Calculated results with some random noise added

[approximate HSE06] monoclinic ZrO2 (P21/c), complex of a vacancy left by a missing O atom and a single Y atom replacing Zr at nearest-neighbour separation: E_B (neutral) = 3.84 eV
[approximate HSE06] tetragonal SrTiO3, lanthanum on the strontium site next to sodium replacing a strontium atom (remark: sensitive to the host's soft mode; the perfect host can distort, which the reference lacks): binding energy for all-neutral constituents = 3 eV
[approximate HSE06] Y2O3, interstitial Zr with charge +4, bixbyite (remark: r2SCAN's barrier changed by -0.51 eV from the smaller supercell to the larger, so it may not be converged in the cell's size; In r2SCAN a form with the displaced host atom further from the guest, or the host further rearranged, lies up to 0.5 eV below the lowest compact form): migration barrier (in all three dimensions) = 1.31 eV
[approximate HSE06] cubic diamond (C), Be on C's site next to O on C's site: association energy for Be_C(0) + O_C(+1) → Be_C–O_C(+1) = 5.1 eV
[approximate HSE06] bixbyite In2O3, Ge_In-Mg_In complex: neutral binding energy = 2.47 eV
[approximate HSE06] β-Ga2O3, Ti substituting for Ga beside a F atom occupying an O site: binding energy (positive if they attract) (between neutral defects) = -0.56 eV
[approximate HSE06] monoclinic HfO2 (P21/c), barium at a hafnium site paired with fluorine substituting for oxygen (remark: the host may rearrange around Ba_Hf–F_O(+2); a lower state of Ba_Hf–F_O(+2) may be missing; the host may rearrange around Ba_Hf–F_O(+1)): thermodynamic +2/+1 level above the valence band = 0.19 eV
[approximate HSE06] wurtzite GaN, nearest-neighbor pair of a missing Ga atom and Sc on the Ga site (remark: Sc_Ga–v_Ga can rearrange into a lower defect): Fermi-level-dependent binding energy at the conduction band's bottom = 0.09 eV
[approximate HSE06] 4H-SiC, As in place of one Si atom paired with a C atom at an interstitial site: complex binding energy with E_F at the valence band's top = -1.38 eV
[approximate HSE06] zinc-blende GaAs, S on As's site next to a vacancy of Ga (remark: v_Ga can rearrange into a lower defect): binding energy (Fermi level at the conduction band's bottom) = 1.28 eV
[approximate HSE06] wurtzite AlN, Ge_Al-S_N pair: binding energy with the Fermi level at the valence band's top = -0.83 eV
[approximate HSE06] diamond cubic Si, gold atom occupying a silicon site paired with boron replacing a silicon atom: complex binding energy, Au_Si(-1) + B_Si(-1) → Au_Si–B_Si(-2) = -0.44 eV
[approximate HSE06] θ-Al2O3, Hf_Al-Mg_Al complex: binding energy of the pair in charge state 0 = 0.85 eV
[approximate HSE06] α-quartz SiO2, nearest-neighbour configuration of an extra F atom between lattice sites and the C-on-Si substitution (remark: C_Si–F_i(0) can rearrange into a lower defect; C_Si–F_i can rearrange into a lower defect; F_i can rearrange into a lower defect): binding energy (positive if they attract) (between neutral defects) = 1.26 eV
[approximate HSE06] Hf0.5Zr0.5O2 in hafnia's polar orthorhombic form, with Hf and Zr in alternate (001) planes, Si on the Hf site beside Al on the Hf site: ε(0/-1) − E_V = 0.58 eV
[approximate HSE06] HfSiO4 (I41/amd), Fe migration by the interstitial mechanism, zircon-type, charge +3, unpaired electrons: 5: migration barrier (along [0 0 1]) = 1.29 eV
[approximate HSE06] quartz-type GeO2, complex of the Y-on-Ge substitution and a single N atom replacing O at nearest-neighbour separation (remark: N_O–Y_Ge can rearrange into a lower defect; Y_Ge can rearrange into a lower defect): binding energy in the neutral charge state = 1.63 eV
[approximate r2SCAN] ZnSe (F-43m), Fe interstitial in the +2 charge state, zinc-blende, unpaired electrons: 4: energy barrier for diffusion (excluding formation) (in all three dimensions) = 0.82 eV
[approximate HSE06] crystalline InGaZnO4, with Ga and Zn ordered in rows, nearest-neighbor pair of a Li_Zn substitution and Hf in place of one In atom: energy released by the reaction Hf_In(+1) + Li_Zn(+1) → Hf_In–Li_Zn(+2) = 0.31 eV
[approximate r2SCAN] rutile SnO2, Na atom at an interstitial site carrying total charge +1: energy barrier for diffusion (excluding formation) (along [0 0 1]) = 0.36 eV